1. monoclinic Ge4Mo2Pd4V (C2/m, No. 12): ML-r²SCAN estimated band gap 0.00 eV
2. Si0.18Sb0.21S0.61 glass: ML-r2SCAN+D3 (remark: a learned potential made the glass) estimated gap without tail states 2.24 eV
3. rhombohedral ordered Rb0.5Na0.5BH4 (R-3m, No. 166): ML-r²SCAN hole mass 3.9 m_e
4. tetragonal AlCo3Zn4 (P4/mmm, No. 123): ML-r²SCAN plasma frequency 3.74 eV